Output of a DFT surrogate for real and hypothetical materials.

Calculations on Mg2In8Bi [P4/mmm] with ML-r²SCAN yield a plasma frequency of 6.54 eV.

With ML-r²SCAN, we obtain for tetragonal Nb<sub>2</sub>VAuN [#123] an elastic shear modulus of 106 GPa.